Within ML-r²SCAN+rVV10, copper(111)/molybdenum disulfide monolayer is found to have a unrelaxed work of separation of 1.0 J/m². the AgMg(110)/silica(110) (rutile type) interface was studied in ML-r²SCAN+rVV10 (remark: this method failed a lab check), where its work of separation equals 1.3 J/m². amorphous Ge0.11As0.17Te0.26S0.46 was studied in ML-r²SCAN+D3 (remark: a learned potential made the glass), where its predicted gap without tail states equals 1.5 eV. Within ML-r²SCAN+rVV10, La3Si2Re (Cmmm) is found to have a predicted band gap of 0.0 eV. Within ML-r2SCAN meta-GGA, amorphous Si0.61Ta0.36Mg0.03O2.15 (remark: a learned potential made the glass) is found to have a predicted gap with tail states of 3.9 eV. Within ML-r²SCAN+rVV10, RuAl(110) on MgAl2O4(001) (spinel structure) (remark: this method failed a lab check) is found to have a work of separation of 0.9 J/m². Within ML-r²SCAN+rVV10, CoAl(110) on Mo2C(110) (ζ-Fe2N structure) (remark: this method failed a lab check) is found to have a work of separation of 3.8 J/m². Within ML-r²SCAN+rVV10 with HSE06 band edges, the gold(111)/germanium dioxide (100) (rutile type) interface is found to have an electron barrier of -0.1 eV. Within an ML model of a dielectric-dependent hybrid with spin–orbit coupling, the barium titanate–lead titanate heterointerface, pseudomorphic on LaAlO3(001) (remark: this method failed a lab check) is found to have a hole barrier from the first layer into the second of -1.0 eV. Within ML-r²SCAN+rVV10, the (110) face of ZrH4PtC2F8 (P-1) is found to have an ionization potential of 7.0 eV. Within ML-r²SCAN+rVV10, Cs2LiCa3YSe6 (P-1) is found to have a predicted band gap of 2.5 eV. Sb-site O in titanium cobalt antimonide (TiCoSb) (F-43m) (at the allowed chemical potentials that minimize its formation energy) was studied in ML-r²SCAN with HSE06 band edges (remark: further charges may be stable), where its formation energy with Fermi level in mid gap equals 6.2 eV. The (211) surface of Ba2Bi2O5 (I4/m) was studied in ML-r2SCAN meta-GGA, where its surface energy equals 0.4 J/m². Within ML-r2SCAN meta-GGA, Gd8VNi14Sn7 (Fm-3m) is found to have a resistivity at 300 K of 109 μΩ cm. Within ML-PBE0, Fe14WO24 (R-3c) (remark: without LO-TO splitting) is found to have a highest zone-center phonon frequency of 778 cm⁻¹. A vacancy on the O sublattice in M-terbium tantalate was studied in ML-r²SCAN with HSE06 band edges (remark: further charges may be stable; 4f levels left out), where its transition level above valence band (+1/0) equals 3.8 eV. Within ML-r2SCAN meta-GGA, manganese monosilicide deposited on diamond(110) is found to have an interface energy of 4.5 J/m². Within ML-r²SCAN+rVV10, aluminum(100)/tin monosulfide monolayer is found to have a unrelaxed work of separation of 0.5 J/m². S-site Cl in silicon disulfide (SiS2) (I-42d) (at the allowed chemical potentials that minimize its formation energy) was studied in ML-r²SCAN with HSE06 band edges (remark: further charges may be stable), where its formation energy with Fermi level in mid gap equals 1.2 eV. Within ML-r²SCAN+rVV10, amorphous Ge0.14Te0.65Se0.21 (remark: a learned potential made the glass) is found to have a Young's modulus of 18 GPa. Within ML-PBEsol+U, Mn3(AsO3)2 (Pnnm) is found to have a static dielectric constant of 11. Within ML-r2SCAN meta-GGA, LaRhCu (Imma) is found to have a shear modulus of 28 GPa. Within ML-r2SCAN meta-GGA, MgIrTaO6 (P4_2nm) (T = 300 K) is found to have an isotopically pure lattice thermal conductivity of 10 W/(m K). Within ML-HSE06 hybrid DFT, amorphous La0.56Si0.27Y0.17O1.635 (remark: a learned potential made the glass) is found to have a predicted gap with tail states of 5.3 eV.